Estimates, from a fitted model

Table. ML-estimated Debye temperature [kelvins].
Hf0.51Ta0.49: 152
CoH$_{3}$: 644
Ti$_{2.38}$Zr$_{2.62}$Sn$_{3}$: 317
LaZn$_{3}$Ta$_{4}$O$_{12}$ (space group Im$\bar{3}$): 396
Lu$_{2}$CoIn$_{3}$: 239
SrNiSb: 237
Rh$_{3}$Sn: 314
NbAg3S4: 182
N$_{0.8}$O$_{0.2}$ (space group P6$_{3}$/mmc): 167
HSr$_{2}$Co$_{2}$N$_{3}$: 374
HoSc$_{6}$H$_{5}$O$_{8}$: 578
ZrFeAs (space group Pnma): 385
SrBa$_{2}$As$_{2}$: 181
K$_{3}$BSb$_{2}$ (space group C2/c): 158
Sr$_{3}$Er$_{4}$O$_{9}$: 383
GdSnH: 284
GaCu: 344
Ba$_{2}$ZnAsP (space group Cmc2$_{1}$): 231
ZrSb$_{1.4}$Se$_{0.485}$Te$_{0.015}$: 300
YbSi$_{2}$Pd: 309
Pt$_{17}$Ge$_{4}$: 221
Ce$_{0.95}$La$_{0.05}$Ru$_{2}$Si$_{2}$: 334
RhB$_{2}$: 593
CeAuZr: 171